Surrogate-model predictions

We ran estimated r²SCAN+rVV10 on the Pd(100) [Fm-3m]/NiAs(10-11) [P63/mmc] interface and found that its work of separation is 3.25 J/m².
We ran estimated r²SCAN+rVV10 on the TaP(101) [I41md]/TlBr(110) [Pm-3m] interface (remark: this method failed a lab check: work of separation) and found that its work of separation is 0.81 J/m².
We ran estimated r²SCAN+rVV10 on P63mc MoN(10-10) on Fm-3m HoS(100) and found that its work of separation is 2.5 J/m².
When the Ag2BaS2(10-11) [P-3m1]/CaMg2As2(10-11) [P-3m1] interface is calculated with estimated r²SCAN+rVV10, the work of separation is 1.16 J/m².
When the CuTe(001) [Pmmn]/HfC(100) [Fm-3m] interface is calculated with estimated r²SCAN+rVV10, the work of separation is 0.77 J/m².
When the NbB(111) [Cmcm]/Co2Si(001) [Pnma] interface is calculated with estimated r²SCAN+rVV10, the work of separation is 4.45 J/m².
When the RuAs2(010) [Pnnm]/SrMg2N2(0001) [P-3m1] interface is calculated with estimated r²SCAN+rVV10, the work of separation is 1.11 J/m².
We ran estimated r²SCAN+rVV10 on Pnnm Pd2B(010) on I4/mmm NbPd3(001) and found that its work of separation is 3.58 J/m².